Formula & Space group & Case & Theory & Result \\
\hline
Ba3Y3MgS8 & R-3m & - & ML-r2SCAN+rVV10 & estimated band gap 0.00 eV \\
Nb2CuZn5 & P4/mmm & (101) surface plane & ML-r2SCAN & work function 4.27 eV \\
Nb2Pd3Se8 & Pbam & (010) surface plane, from the bulk band edges & ML-r2SCAN & ionization energy 5.53 eV \\
amorphous Si0.75Sr0.2Mg0.05O1.75 & - & - & an ML model of a learned potential & density 2.74 g/cm³ \\